Estimates for ideal, clean interfaces

crystal, method, remark, ideal work of separation [J m⁻²]
BaS (100) (Fm-3m)/SnSe2 (0001) (P-3m1), ML-r²SCAN+rVV10, -, 0.4
RuO2 (101) (P42/mnm)/V3B2 (110) (P4/mbm), ML-r²SCAN+rVV10, -, 5.7
Pt (100) (Fm-3m)/Co2AlSi2 (01-11) (P-3m1), ML-r²SCAN+rVV10, -, 5.1
SrZnO2 (001) (Pnma)/HfSe2 (0001) (P-3m1), ML-r²SCAN+rVV10, -, 0.5
KI (110) (Fm-3m)/BeTe (110) (F-43m), ML-r²SCAN+rVV10, -, 0.2
Ru7B3 (10-10) (P63mc)/FeBO3 (10-14) (R-3c), ML-r²SCAN+rVV10, this method failed a lab check: work of separation, 1.8
Sc(0001) on TaSi2(0001) (C40 structure), ML-r²SCAN+rVV10, "this method has passed no lab check, and failed one on pairs that react", 4
Sc (0001) bonded to ZrSiO4 (100), ML-r²SCAN+rVV10, this method failed a lab check: a work of adhesion's change between two substrates, 2
Pm-3n Nb3Au(100) on Pm-3m ThTe(110), ML-r²SCAN+rVV10, -, 2.5
ScPt (110) (Pm-3m)/In2Ge2O7 (010) (C2/m), ML-r²SCAN+rVV10, this method failed a lab check: work of separation, 2.7
NiAl(110) on MgTiO3(10−14) (ilmenite structure), ML-r²SCAN+rVV10, this method failed a lab check: a work of adhesion's change between two substrates, 1.2
Ga2O3 (10-11) (R-3c)/MgCN2 (01-12) (R-3m), ML-r²SCAN+rVV10, -, 1
Cr3C2 (001) (Pnma)/Zr3O (10-11) (R-3c), ML-r²SCAN+rVV10, -, 3.9
C (0001) (P63/mmc)/AgAlTe2 (101) (I-42d), ML-r²SCAN+rVV10, this method failed a lab check: work of separation, 0.2
Ta2Si (101) (I4/mcm)/Ag (111) (Fm-3m), ML-r²SCAN+rVV10, -, 2.6
Sc2C (0001) (P-3m1)/Ge2ON2 (110) (Cmc21), ML-r²SCAN+rVV10, this method failed a lab check: work of separation, 3.5